This document contains no calculations or measurements, only machine-learned estimates of what each named method would give. Some random noise has been added.

The surrogate HSE06 data give the E_bind for neutral defects (energy released on pairing) for a silicon-on-arsenic substitution paired with a nitrogen-on-arsenic substitution in cubic BAs as about 0.3 eV.
For an overlayer of W(110) on polar orthorhombic hafnia-type HfO2(110) with O at an areal density of 6.8 nm^-2 at the buried interface (remark: this method failed a lab check: a work of adhesion's change between two substrates), we find the surrogate r2SCAN+rVV10 impurity-modified work of separation to be 1.7 J/m^2.
Estimated best-site segregation energy (interface minus semiconductor interior) for the Cu_i defect at the Ge(001) face beneath a layer of NiGe (MnP type) (remark: an idealized interface) (surrogate r2SCAN): -1.5 eV.
The table lists the surrogate r2SCAN work of separation (relaxed separated slabs minus the joined interface, per unit area, with the impurity on its preferred side) for W(110) on TiC(110) with N at an areal density of 6.9 nm^-2 between them (remark: not checked against measurements) as 3.9 J/m^2.
